Surrogate-model predictions

{"formula": "Pt2Ge3(100)/TaN(10-10) [P-6m2] interface", "xc": "surrogate r2SCAN+rVV10", "work of separation [J m-2]": 1.7}
{"formula": "Fm-3m Ag(100) on Ia-3 Pr2O3(100)", "xc": "surrogate r2SCAN+rVV10", "remark": "this method failed a lab check: work of separation", "work of separation [J m-2]": 0.9}
{"formula": "cubic C(100)/HfGeO4(001) interface", "xc": "surrogate r2SCAN+rVV10", "work of separation [J m-2]": 3}
{"formula": "RuAl(110)/TiO2(100) [P42/mnm] interface", "xc": "surrogate r2SCAN+rVV10", "remark": "this method failed a lab check: work of separation", "work of separation [J m-2]": 1.2}
{"formula": "hexagonal CdSe(10-10)/AuBr(001) interface", "xc": "surrogate r2SCAN+rVV10", "work of separation [J m-2]": 0.2}
{"formula": "film of Ca(001) on RuB2(110)", "xc": "surrogate r2SCAN+rVV10", "remark": "this method has passed no lab check, and failed one on pairs that react", "work of separation [J m-2]": 2.5}
{"formula": "P3121 GeO2(10-10) on C2/c Nb2O5(100)", "xc": "surrogate r2SCAN+rVV10", "work of separation [J m-2]": 2.8}
{"formula": "NaTmS2(10-14)/AgLaOS(001) interface", "xc": "surrogate r2SCAN+rVV10", "work of separation [J m-2]": 1.2}
{"formula": "ThGe(100)/TiRu(110) interface", "xc": "surrogate r2SCAN+rVV10", "work of separation [J m-2]": 3.1}
{"formula": "Fd-3m LiZn(111) on P21 HfZrO4(001) [ferroelectric hafnia (100)]", "xc": "surrogate r2SCAN+rVV10", "remark": "this method failed a lab check: work of separation", "work of separation [J m-2]": 1.2}
{"formula": "RbH(100)/hexagonal MoTe2(0001) interface", "xc": "surrogate r2SCAN+rVV10", "work of separation [J m-2]": 0.3}
{"formula": "P63/mmc Ho(0001) on Fddd RuGa2(001)", "xc": "surrogate r2SCAN+rVV10", "remark": "this method failed a lab check: work of separation", "work of separation [J m-2]": 3.3}
{"formula": "Cu(111) on SrHfO3(001) (orthorhombic perovskite structure)", "xc": "surrogate r2SCAN+rVV10", "remark": "this method failed a lab check: a work of adhesion's change between two substrates", "work of separation [J m-2]": 1.2}
{"formula": "Pm-3m NbRh3(110) on Cmce CoGe2(111)", "xc": "surrogate r2SCAN+rVV10", "work of separation [J m-2]": 3.9}
{"formula": "4H SiC(0001)B/hexagonal MoTe2(0001) interface", "xc": "surrogate r2SCAN+rVV10", "work of separation [J m-2]": 0.6}
{"formula": "Pt2Si(112)/OsAl2(001) interface", "xc": "surrogate r2SCAN+rVV10", "remark": "this method failed a lab check: work of separation", "work of separation [J m-2]": 3.1}
{"formula": "MnF2(110)/SrS(100) interface", "xc": "surrogate r2SCAN+rVV10", "work of separation [J m-2]": 0.7}
{"formula": "V2GaC(0001)/Y2BiO2(103) interface", "xc": "surrogate r2SCAN+rVV10", "work of separation [J m-2]": 2.5}
{"formula": "ZrTe(11-20)/Ru5Si3(100) interface", "xc": "surrogate r2SCAN+rVV10", "work of separation [J m-2]": 3}
{"formula": "film of Zn(0001) on corundum-structured Ga2O3(0001)", "xc": "surrogate r2SCAN+rVV10", "remark": "this method failed a lab check: a work of adhesion's change between two substrates", "work of separation [J m-2]": 1.1}
{"formula": "P4/nmm HfSiS(001) on Fm-3m NbC(100)", "xc": "surrogate r2SCAN+rVV10", "work of separation [J m-2]": 0.7}
{"formula": "P42/mnm RuO2(110) on Fm-3m LaSe(100)", "xc": "surrogate r2SCAN+rVV10", "work of separation [J m-2]": 3.4}
{"formula": "Yb(111)/ScNi2(100) interface", "xc": "surrogate r2SCAN+rVV10", "work of separation [J m-2]": 2.5}
{"formula": "NbTe4(110)/Ca2Si(100) interface", "xc": "surrogate r2SCAN+rVV10", "remark": "this method failed a lab check: work of separation", "work of separation [J m-2]": 1.5}